Estimates for ideal, clean interfaces

Task: estimate the estimated r2SCAN+rVV10 result for a film of NaCl-type ThGe(100) on cubic TiRu(110).
Answer: work of separation 3.1 J/m²

Task: estimate the estimated r2SCAN+rVV10 result for P4/mmm FePd(001) on I-42m Cu2HgGeS4(001) (remark: this method failed a lab check: work of separation).
Answer: work of separation 2.5 J/m²

Task: estimate the estimated r2SCAN+rVV10 result for a film of perovskite YScO3(110) on rhombohedral Ga2O3(01-12).
Answer: work of separation 2 J/m²

Task: estimate the estimated r2SCAN+rVV10 result for a film of tetragonal TiAl(110) on monoclinic Y2Si2O7(110) (remark: this method failed a lab check: work of separation).
Answer: work of separation 1.2 J/m²